Crystal, Space group, Method, Effective electron mass in the c direction [m0]
RaLa₂Fe₂O₇, P3m1, ML-r2SCAN+U, 22.4